Surrogate-model predictions

tetragonal YB4(110) grown on B35 CoSn(10-10)
functional: estimated r2SCAN+rVV10
work of separation (WoS): 3.2 J/m2